At the ML-r²SCAN level, Pt5Si3W6Zn6 in R3m, no. 160 shows a predicted VBM–CBM gap of 0.00 eV.
At the ML-r²SCAN level, Ag8F28In4Mg3Pt in P1, no. 1 shows a predicted VBM–CBM gap of 1.23 eV.
According to ML-r²SCAN, AsCu2Nb3S6 in Amm2, no. 38 has a predicted VBM–CBM gap of 0.00 eV.
According to ML-r²SCAN, La2Li2Na3Si10Sr3 in Cmcm, no. 63 has a predicted VBM–CBM gap of 0.00 eV.
According to ML-r2SCAN+U, FeO6Si2Sr in P-1, no. 2 has a predicted VBM–CBM gap of 3.12 eV.
At the ML-r2SCAN+rVV10 level, La2Pr5Sb9 in P63/mcm, no. 193 (remark: 4f levels left out) shows a predicted VBM–CBM gap of 0.00 eV.
At the ML-r²SCAN level, Al9Au6Ba2Ga3Y9 in P-62m, no. 189 shows a predicted VBM–CBM gap of 0.00 eV.
According to ML-r2SCANh, CGe in P6222, no. 180 has a predicted VBM–CBM gap of 2.01 eV.
At the ML-r2SCAN+rVV10 level, GaGeLi3Se7Zr in Cc, no. 9 shows a predicted VBM–CBM gap of 1.51 eV.
At the ML-r²SCAN level, Ca7Cu5La7Zn in P1, no. 1 shows a predicted VBM–CBM gap of 0.00 eV.
According to ML-r²SCAN, Ag8AlF11O6Ra6 in R-3m, no. 166 has a predicted VBM–CBM gap of 1.70 eV.
At the ML-r²SCAN level, Au4CuGa4Mn4Ni3 in P-6m2, no. 187 shows a predicted VBM–CBM gap of 0.00 eV.